Surrogate-model predictions

Within ML-estimated r2SCAN+rVV10, rhombohedral HgIn(01-12)/cubic TaIr₃(111) is found to have a work of separation of 2.79 J/m^2.

Within ML-estimated r2SCAN+rVV10, Pnma NdRhO3(001) on Pm-3m KTaO3(110) is found to have a work of separation of 2.64 J/m^2.

Within ML-estimated r2SCAN+rVV10, Pt₃Sn(111) on top of rutile-structured GeO₂(110) (remark: this method failed a lab check: a work of adhesion's change between two substrates) is found to have a work of separation of 0.86 J/m^2.

Cmcm Pd3S(001) on P42/mnm TiO2(110) was studied in ML-estimated r2SCAN+rVV10 (remark: this method failed a lab check: work of separation), where its work of separation equals 0.93 J/m^2.

P21/m In6S7(101) on P-3m1 CaMg2As2(0001) was studied in ML-estimated r2SCAN+rVV10, where its work of separation equals 0.68 J/m^2.

hexagonal AuSn(10-10)/orthorhombic Sn₂S₃(001) was studied in ML-estimated r2SCAN+rVV10 (remark: this method failed a lab check: work of separation), where its work of separation equals 0.38 J/m^2.

cubic YH₂(111)/hexagonal AuSn(0001) was studied in ML-estimated r2SCAN+rVV10, where its work of separation equals 1.96 J/m^2.

Within ML-estimated r2SCAN+rVV10, hexagonal C(0001)/cubic Xe(100) (remark: this method failed a lab check: work of separation) is found to have a work of separation of 0.16 J/m^2.